# A fitted model's guesses for possibly hypothetical materials (not first-principles results)

BiCdSe (P-3m1), (11-20) surface
functional: ML-r²SCAN+rVV10
work function: 4.35 eV

Bi3Zr/HfSiO4, with 2 O/nm² at the interface
functional: ML-r²SCAN
remark: a learned potential made the glass
unrelaxed work of separation: 1.07 J/m²

CaZrO3(010) on an AlAs(110) substrate
functional: ML-r²SCAN+rVV10 with HSE06 band edges
valence offset (film less substrate): -3.15 eV

Si4As2O11 (P1), (010) surface plane, from the bulk band edges
functional: ML-r²SCAN
ionization energy: 7.43 eV

MnCoSn (P-62m)
functional: ML-GGA-PBEsol
bulk modulus: 132 GPa

glassy zirconium germanium tellurium oxide (Ge/(Zr+Ge+Te) = 0.08, Te/(Zr+Ge+Te) = 0.05)
functional: ML-r²SCAN+rVV10
remark: a learned potential made the glass
density: 5.43 g/cm³

MnNi2P4 (I4/mmm), neutral Ni vacancy, Ni-rich
functional: ML-r²SCAN
defect formation energy: 1.52 eV

glassy In0.69Ta0.31Ox
functional: ML-r²SCAN with HSE06's shift
remark: a learned potential made the glass; this method failed a lab check
estimated Tauc gap: 3.41 eV

cubic ZnS(110) covered by FeNi3(100)
functional: ML-r²SCAN+rVV10 with HSE06 band edges
remark: this method failed a lab check
electron barrier: 1.12 eV

olivine magnesium orthogermanate, Li_Mg
functional: an ML model of the study of a defect (r²SCAN, against HSE06's band edges, with one trapped carrier's self-interaction removed)
remark: further charges may be stable
defect's formation energy in mid-gap, under the growth that favours it: 0.70 eV

LiAs3O8 (P2_1/c)
functional: ML-r²SCAN+rVV10
estimated band gap: 1.89 eV

V in Ta at 650 K
functional: ML-r²SCAN
free energy of segregation to grain boundaries: -0.35 eV